formula & symmetry & functional & predicted band gap [eV] \\
\hline
tetragonal Rb$_{2}$CuCl$_{4}$ (rubidium tetrachlorocuprate) & P$\bar{4}$n2, no. 118 & ML-hybrid DFT (HSE06) & 2.82 \\
triclinic InCrSbF$_{6}$ & P1, no. 1 & ML-hybrid DFT (HSE06) & 3.32 \\
orthorhombic LaGd$_{2}$YSi$_{2}$ (lanthanum gadolinium yttrium silicide) & Pmmn, no. 59 & ML-hybrid DFT (HSE06) & 0.00 \\
orthorhombic Ce$_{3}$ZrO$_{7}$ (cerium zirconium oxide) & Cmcm, no. 63 & ML-hybrid DFT (HSE06) & 0.00 \\
triclinic Sr$_{2}$La$_{3}$CdIn$_{3}$Ge$_{3}$O$_{18}$ & P1, no. 1 & an ML model of an optimally tuned hybrid with spin-orbit coupling & 4.72 \\
Fe2AsO5 & C2/c & ML-hybrid DFT (HSE06) & 1.28 \\
monoclinic Cd$_{7}$Fe$_{2}$(OH)Se$_{2}$S$_{6}$Cl & P2$_{1}$/m, no. 11 & ML-HSE06+D3 & 2.19 \\
monoclinic C$_{12}$H$_{14}$S$_{4}$O$_{4}$Zn & C2/c, no. 15 & ML-hybrid DFT (HSE06) & 3.82 \\